Estimates, from a fitted model

# ML-estimated shear modulus [GPa]; ML-estimated formation enthalpy [eV per atom]; ML-estimated Debye temperature [K]
TiN0.49C0.49: 203, -1.46, 940
Na5Sn6ZnAl3O20: 57, -2.26, 470
CoAl0.06Cr0.94O2: 71, -1.82, 510
Os2Cl (Fd-3m, #227): 56, -0.04, 240
Cu2Ga0.02Ge0.98Se3: 22.8, -0.30, 250
ZnGa2GeAs4: 43.5, -0.31, 330
Co2P2Bi (P4/mbm): 68, -0.34, 340
Mn2GaSi2: 76, -0.27, 500
RbSrF3 (rubidium strontium fluoride): 21.8, -3.67, 290
Zn0.02Yb0.98Cl3.1: 11.5, -2.48, 180
SrRuS3: 32.3, -1.18, 290
DyPbGe: 33.2, -0.63, 200
K7Sn6F19: 11.1, -2.65, 210
Pd0.99Ni0.01: 46.7, -0.01, 280
AlVFeGeO7: 56, -2.37, 540
TaGa2 (P6_222, #180): 78, -0.21, 330
ZrTaFe: 60, -0.20, 290
Mo0.74Ta0.26: 117, -0.14, 400
GeMg0.3Ni0.7O3: 78, -1.94, 580
Ti3Si0.4Ge0.6C2: 133, -0.90, 730
DyTmAu2: 30.1, -0.91, 180
Ti2Ni2GaBi: 61, -0.50, 370
Ba3W2N6: 34.7, -0.95, 250
Ca5V4O15: 38.0, -2.98, 460